Machine-learning estimates, not calculations

Compound, Space group, System, Method, Result
cubic BAs, -, beryllium substituting for boron next to niobium on the boron site, ML-estimated HSE06, binding energy (positive if they attract) (Be_B(-1) + Nb_B(+1) → Be_B–Nb_B(0)) 0.59 eV
zinc-blende SiGe, -, "substitutional P impurity at the Ge site next to vanadium at an interstitial site, an ordered alloy", ML-hybrid DFT (HSE06), "complex binding energy (neutral pair from neutral constituents, positive = bound) 0.54 eV"
cuprite Cu2O, -, H_i interstitial beside Ge replacing a Cu atom, estimated HSE06, fixed-charge binding energy (q = +1) 0.19 eV
β-Ga2O3, C2/m, Te substituting for O paired with Mn occupying one Ga site at nearest-neighbour distance, ML-predicted HSE06, binding energy (positive if they attract) (Mn_Ga(-1) + Te_O(0) → Mn_Ga–Te_O(-1)) 0.16 eV
HfSiO4, I41/amd, substitutional Sr on the Si site and Se substituting for O on neighbouring sites, surrogate HSE06, binding energy (positive if they attract) (Se_O(+2) + Sr_Si(+2) → Se_O–Sr_Si(+4)) 3.43 eV
polar orthorhombic HfO2, -, Al_Hf-Cu_i pair, ML-HSE06, binding energy for Al_Hf(0) + Cu_i(+3) → Al_Hf–Cu_i(+3) 1.06 eV
rhombohedral LaAlO3, -, Sc at a La site beside Ca at a La site, surrogate HSE06, defect-pair binding energy for Ca_La(0) + Sc_La(+1) → Ca_La–Sc_La(+1) 0.33 eV
β-Si3N4, -, pair made of Be on the Si site and vanadium at an interstitial site, estimated HSE06 hybrid DFT, "association energy (Be_Si′ + vanadium_i•• → (Be_Si-vanadium_i)•, positive = bound) 2.92 eV"
C, Fd-3m, P at a site normally held by C as a nearest neighbour of the Li_i defect, ML-estimated HSE06, complex binding energy with E_F at the valence band's top -1.1 eV
zinc-blende GaAs, -, nearest-neighbour configuration of the Hf_Ga substitutional defect and In occupying one Ga site, estimated HSE06, pair binding energy at total charge +1 0.01 eV
low quartz (SiO2), -, Ge on Si's site next to interstitial Li, surrogate HSE06, stabilization energy of the pair in Ge_Si(0) + Li_i(+1) → Ge_Si–Li_i(+1) 0.02 eV
bixbyite In2O3, -, first-neighbour pair formed by Zr occupying one In site and one Cu atom in place of a host In atom, ML-predicted HSE06, pair binding energy (Cu_In(+1) + Zr_In(+1) → Cu_In–Zr_In(+2)) -0.16 eV